Compound	Symmetry	Case	Method	Remark	Result
triclinic Fe2TlC2SO11	P-1, triclinic	neutral thallium vacancy, Tl-rich	ML-r2SCAN	-	ΔEf 3.28 eV
monoclinic TaMg2Li3O6	C2/m, monoclinic	neutral magnesium vacancy, Mg-rich	ML-r2SCAN	-	ΔEf 9.30 eV
monoclinic C22F14	C2/m, monoclinic	-	ML-r2SCAN	without LO-TO splitting	top zone-centre optical mode 1865 cm⁻¹
LaY6Ni6Te2	Cmcm	-	ML-HSE06	-	estimated bandgap energy 0.00 eV
trigonal Ta2Hf2MgC2	P3m1, trigonal	-	ML-r2SCAN	-	ρ(300 K) 26.3 uOhm cm
hexagonal C	P63/mmc, hexagonal	dilute Ti solute	ML-r2SCAN+rVV10	-	solution energy referenced to the solute's elemental chemical potential 4.46 eV
orthorhombic Zn2I5F	Pmma, orthorhombic	-	ML-r2SCANh	-	high-frequency dielectric constant 3.91
monoclinic CuHf3Si3	C2/m, monoclinic	(130)-oriented surface	ML-r2SCAN	-	surface energy per unit area 1.98 J m-2
cubic Pt3Se4	Fd-3m, cubic	(311)-oriented surface	ML-r2SCAN	-	workfunction 5.22 eV
amorphous As37Se49Te14	-	-	ML-r2SCAN+rVV10	a learned potential made the glass	Young's modulus 15.7 GPa
triclinic C12H23NO6	P1, triclinic	-	ML-r2SCAN+rVV10	-	average electron effective mass 7.9 m₀
TaPt3 on 3C-SiC(001)	-	-	ML-r2SCAN with HSE06 band edges	this method failed a lab check	Schottky barrier Φn 0.76 eV
Na(110) on ZnTiO3(10−14) (ilmenite structure)	-	-	ML-r2SCAN+rVV10 with HSE06 band edges	-	Schottky barrier Φn 0.65 eV
triclinic BiZn2Be2C4N9	P-1, triclinic	-	ML-GW (G0W0 from r2SCAN)	-	estimated bandgap energy 4.05 eV
amorphous Si54B37Ca9 oxynitride with 50% N	-	-	ML-r2SCAN with HSE06's shift	a learned potential made the glass; this method failed a lab check	estimated Tauc gap energy ET 5.01 eV
Sr12Ga14O33	I-4	-	ML-r2SCAN	without LO-TO splitting	top zone-centre optical mode 793 cm⁻¹
trigonal Pb2Co5Zr8Se8O4	P3m1, trigonal	(0001)-oriented surface	an ML model of the study of adsorption in HSE06+D4 (starting from r2SCAN's structures)	-	NH3 adsorption energy (HSE06+D4) -0.91 eV
monoclinic GaSrN	Cm, monoclinic	-	ML-HSE06	-	estimated bandgap energy 0.00 eV
monoclinic YS2	C2/m, monoclinic	-	ML-HSE06, on the structure from r2SCAN+rVV10	-	HSE06 electronic dielectric constant 5.73
Pt3Sn(111)/monolayer Bi2Se3	-	-	ML-r2SCAN+rVV10	-	unrelaxed work of separation W_sep 0.83 J m-2
hexagonal Cu4Hf3Si2	P-62m, hexagonal	-	ML-r2SCAN	-	ρ(300 K) 59 uOhm cm
monoclinic PtPd2Co2Fe4	C2/m, monoclinic	-	ML-r2SCAN	-	estimated bandgap energy 0.00 eV
cubic Na3HPo	Pm-3m, cubic	-	ML-r2SCAN	-	average electron effective mass 0.28 m₀
KZr2(PO4)3	P21	-	ML-r2SCAN	-	incompressibility 63 GPa
orthorhombic PbGa4O7	Pmn21, orthorhombic	lead interstitial, in the growth that favours it most	ML-r2SCAN with HSE06 band edges	further charges may be stable	energy of defect formation with the Fermi level at the gap centre 1.12 eV
CdSe/GaAs0.9375Sb0.0625 on Zn0.375Cd0.625Se(001)	-	-	ML-HSE06 with spin–orbit coupling	this method failed a lab check	valence band lineup (CdSe measured from GaAs0.9375Sb0.0625) -0.94 eV
triclinic AlGeSe3	P1, triclinic	antimony atom occupying a selenium lattice site	ML-HSE06	further charges may be stable	(1+/0) charge transition level above the VBM 0.90 eV
orthorhombic SrSiN2	Cmce, orthorhombic	-	ML-r2SCAN	-	ε∞ (r2SCAN) 4.52
ZrRh3 on H-terminated diamond(111)	-	-	ML-r2SCAN	-	interfacial energy 0.88 J m-2
tetragonal PdMo2V3	P4/mmm, tetragonal	-	ML-r2SCAN	-	G 66 GPa
La2GaSiNi7	Cm	(010) surface	ML-r2SCAN	-	workfunction 3.62 eV
orthorhombic CdCaSe2	Pnma, orthorhombic	(001)-oriented surface	ML-r2SCAN+rVV10	-	surface energy per unit area 0.57 J m-2